Surrogate-model predictions

Compound, Theory, Remark, Work of separation [J/m²]
I41/amd YSi2(001) on P-3m1 Ti2O(01-11), ML-predicted r2SCAN+rVV10, -, 2.7
LaSeF(0001) grown on NdPO4(001), ML-predicted r2SCAN+rVV10, -, 0.9
Hf3AlN(021) grown on Mo(110), ML-predicted r2SCAN+rVV10, -, 4.7
Pm-3n Nb3Pt(110) on I-42d ZnSnSb2(110), ML-predicted r2SCAN+rVV10, this method failed a lab check: work of separation, 2.8